# Output of a DFT surrogate

formula & symmetry & system & functional & formation energy [eV] \\
\hline
Zr3Ga12O23 & #62 & neutral Va_O center, O-rich & ML-r2SCAN & 3.94 \\
Th3AsN3 & #136 & neutral Va_N center, N-rich & ML-r2SCAN & 3.74 \\
BiVOTe & P4/nmm & neutral O vacancy, O-rich & ML-r2SCAN & 4.46 \\
Ti4VRu5 & #123 & neutral Va_V center, V-rich & ML-r2SCAN & 2.25 \\